Properties predicted by machine learning for possibly hypothetical materials:

We ran ML-HSE06 on a learned potential's paths on migration of the Se vacancy in cubic BaSe (Fm-3m, no. 225) (ion charge: -2, path: the easiest) and found that its migration energy barrier is 1.6 eV. We ran ML-r²SCAN on a learned potential's paths on Y migration by the interstitial mechanism in Ca2Y2Hf3Si3S3O14 (P-1) (charge: 2, path: the easiest) and found that its migration energy barrier is 1.8 eV.